Surrogate-model predictions

ML-r²SCAN+rVV10 predicts that a ZnF2 (110)/Cs2SnCl6 (100) junction has an interfacial work of separation of 0.2 J/m2.

ML-r²SCAN+rVV10 gives a NaBr (110)/ZnAl2O4 (110) junction an interfacial work of separation of 0.7 J/m2.

ML-r²SCAN+rVV10 predicts that the Mo-ended Mo3Si (001)–Re (0001) interface (remark: this method has passed no lab check, and failed one on pairs that react) has an interfacial work of separation of 4.51 J/m2.

ML-r²SCAN+rVV10 predicts that a TbTe (100)/Pt (111) junction has an interfacial work of separation of 2.92 J/m2.

ML-r²SCAN+rVV10 predicts that a LaMg (100)/c-BN (100) junction (remark: this method failed a lab check: work of separation) has an interfacial work of separation of 3.26 J/m2.

ML-r²SCAN+rVV10 gives Fm-3m ZrB12(111) on Pm-3m PrB6(111) an interfacial work of separation of 3.05 J/m2.

ML-r²SCAN+rVV10 gives a TiC (100)/TiO2 (101) (P42/mnm) junction (remark: this method failed a lab check: work of separation) an interfacial work of separation of 1.15 J/m2.

ML-r²SCAN+rVV10 gives Fm-3m TbAs(100) on Pm-3m BaMoO3(100) an interfacial work of separation of 2.4 J/m2.

ML-r²SCAN+rVV10 gives P63/mmc NiSb(0001) on Pm-3m YPt3(111) an interfacial work of separation of 3.29 J/m2.

ML-r²SCAN+rVV10 predicts that a TmAu (110)/Al (110) junction has an interfacial work of separation of 2.28 J/m2.

ML-r²SCAN+rVV10 predicts that F-43m BN(110) on R-3c IrF3(01-12) has an interfacial work of separation of 1.54 J/m2.

ML-r²SCAN+rVV10 predicts that a GdAlO3 (001)/GeSe (001) junction has an interfacial work of separation of 0.61 J/m2.

ML-r²SCAN+rVV10 gives a ZrRh3 (100)/Fe (110) junction an interfacial work of separation of 4.66 J/m2.

ML-r²SCAN+rVV10 gives a LiZn (111)/CuBSe2 (110) junction (remark: this method failed a lab check: work of separation) an interfacial work of separation of 0.82 J/m2.

ML-r²SCAN+rVV10 predicts that an AlB2 (0001)/CaTiO3 (010) junction (remark: this method failed a lab check: work of separation) has an interfacial work of separation of 1.42 J/m2.

ML-r²SCAN+rVV10 gives the Nb-ended NbB2 (0001)–Ce (111) interface (remark: this method has passed no lab check, and failed one on pairs that react) an interfacial work of separation of 3.48 J/m2.

ML-r²SCAN+rVV10 gives a perovskite CaSnO3 (010)/rhombohedral Al2O3 (0001) junction an interfacial work of separation of 2.36 J/m2.

ML-r²SCAN+rVV10 gives Cmme Pb2OClF(001) on I-42m Cu2ZnGeSe4(101) an interfacial work of separation of 0.84 J/m2.

ML-r²SCAN+rVV10 gives the O-ended PtCoO2 (0001)–Sn (100) interface (remark: this method has passed no lab check, and failed one on pairs that react) an interfacial work of separation of 2.47 J/m2.

ML-r²SCAN+rVV10 predicts that a ScPt (110)/Nb5Si3 (110) junction has an interfacial work of separation of 3.12 J/m2.

ML-r²SCAN+rVV10 gives a CuScO2 (11-20)/ZrSe3 (001) junction an interfacial work of separation of 0.49 J/m2.

ML-r²SCAN+rVV10 gives Au(111) on WO3(010) (monoclinic tungsten trioxide structure) (remark: this method failed a lab check: a work of adhesion's change between two substrates) an interfacial work of separation of 0.38 J/m2.

ML-r²SCAN+rVV10 gives a GeS (001)/KBiS2 (11-20) junction an interfacial work of separation of 0.33 J/m2.

ML-r²SCAN+rVV10 gives a TiO (201)/Ru (10-10) junction an interfacial work of separation of 4.08 J/m2.

ML-r²SCAN+rVV10 gives a Ti2Se (100)/Li2AgSb (110) junction (remark: this method failed a lab check: work of separation) an interfacial work of separation of 1.65 J/m2.

ML-r²SCAN+rVV10 predicts that the TiB (101)–Ga (010) interface (remark: this method has passed no lab check, and failed one on pairs that react) has an interfacial work of separation of 2.93 J/m2.

ML-r²SCAN+rVV10 gives a Sm (0001)/LaRu2 (111) junction an interfacial work of separation of 2.49 J/m2.

ML-r²SCAN+rVV10 predicts that Pna21 CdP2(100) on Pnma SnS(100) has an interfacial work of separation of 0.43 J/m2.

ML-r²SCAN+rVV10 gives a CoSi (110)/CuAl2 (211) junction an interfacial work of separation of 2.63 J/m2.

ML-r²SCAN+rVV10 predicts that a WC (11-20)/RbO (011) junction (remark: this method failed a lab check: work of separation) has an interfacial work of separation of 0.51 J/m2.

ML-r²SCAN+rVV10 predicts that a PdCoO2 (01-15)/B13C2 (0001) junction has an interfacial work of separation of 3.31 J/m2.

ML-r²SCAN+rVV10 predicts that Pm-3n Nb3Sn(100) on P63/mmc Ta3AlC2(0001) has an interfacial work of separation of 4.37 J/m2.